Surrogate-model predictions

Formula  Method  Remark  Work of separation [J m-2]
film of ζ-Fe2N-type V$_2$C(110) on cubic ZrB$_{12}$(110)  ML-estimated r2SCAN+rVV10  -  5.87
P63/mmc MnAs(10-10) on Pm-3m TiRe(110)  ML-estimated r2SCAN+rVV10  -  3.01
film of tetragonal ZrH$_2$(101) on orthorhombic SrHfO$_3$(010)  ML-estimated r2SCAN+rVV10  this method failed a lab check: work of separation  1.36
film of cubic LaMg$_2$(111) on hexagonal Hf(0001)  ML-estimated r2SCAN+rVV10  -  2.53
film of face-centered cubic Al(110) on hexagonal InN(11-20)  ML-estimated r2SCAN+rVV10  this method failed a lab check: work of separation  2.31
cubic Rb2PtCl6(110) with a cubic Lu2Sn2O7(110) overlayer  ML-estimated r2SCAN+rVV10  -  0.4
film of orthorhombic Pt$_3$Ge$_2$(100) on cubic AuZn(111)  ML-estimated r2SCAN+rVV10  -  2.8
film of B2 TlCl(100) on orthorhombic Sb$_2$S$_3$(100)  ML-estimated r2SCAN+rVV10  -  0.21
film of orthorhombic LaScO$_3$(001) on orthorhombic CaSnO$_3$(010)  ML-estimated r2SCAN+rVV10  -  1.84
film of B1 HoS(100) on cubic Ir$_3$Ge$_7$(100)  ML-estimated r2SCAN+rVV10  -  1.71
P42/mnm IrO2(101) on Pbcn Mo2C(010)  ML-estimated r2SCAN+rVV10  -  4.2
film of rhombohedral Tl$_2$O(0001) on trigonal MgI$_2$(0001)  ML-estimated r2SCAN+rVV10  -  0.22